Estimates for ideal, clean interfaces

Compound, Theory, Remark, W_sep [J/m^2]
TiO(001) on top of ScPt(111), ML-estimated r2SCAN+rVV10, -, 2.18
Ti(10-10) on top of Te(10-10), ML-estimated r2SCAN+rVV10, this method failed a lab check: work of separation, 3.06
P63/mmc Os(0001) on Aea2 Si2CN4(100), ML-estimated r2SCAN+rVV10, this method failed a lab check: work of separation, 2.21
Ir₃Ge₇(100) on top of Na₃OCl(100), ML-estimated r2SCAN+rVV10, this method failed a lab check: work of separation, 1.26
P63/mmc Ti2GaC(0001) on P63/mcm Hf5Al3N(10-10), ML-estimated r2SCAN+rVV10, -, 3.88
ScAlN₂(010) [wurtzite (10-10)] on top of SnO₂(110), ML-estimated r2SCAN+rVV10, -, 1.75
TmIn₃(110) on top of TaMoN(001), ML-estimated r2SCAN+rVV10, -, 1.63
FeB(110) on top of Pt(111), ML-estimated r2SCAN+rVV10, -, 4.29
Al(110) on top of Rb₂S(110), ML-estimated r2SCAN+rVV10, this method failed a lab check: work of separation, 0.73
Pm-3m Ti3AlC(111) on Fm-3m Pd(100), ML-estimated r2SCAN+rVV10, -, 5.3
LuRh₂(111) on top of SrSb₂O₆(11-20), ML-estimated r2SCAN+rVV10, this method failed a lab check: work of separation, 3.96
Fd-3m NdMg2(100) on Pmc21 AlGaN2(010) [wurtzite (10-10)], ML-estimated r2SCAN+rVV10, this method failed a lab check: work of separation, 2.38
Cu₃Al(001) on top of RuAl(100), ML-estimated r2SCAN+rVV10, -, 4.42
PdSi(101) on top of TiH₂(101), ML-estimated r2SCAN+rVV10, -, 1.97
TiSi₂(021) [Cmcm] on top of RbLuO₂(10-14), ML-estimated r2SCAN+rVV10, this method failed a lab check: work of separation, 1.1
ScSi(010) on top of NbB(001), ML-estimated r2SCAN+rVV10, -, 2.61